monoclinic RbTiP2O7 (space group P21/c, #14) by ML-HSE06 hybrid DFT -> predicted energy band gap 3.17 eV
Cr2SbP3S4 (space group Pc) by ML-HSE06+D3 -> predicted energy band gap 1.04 eV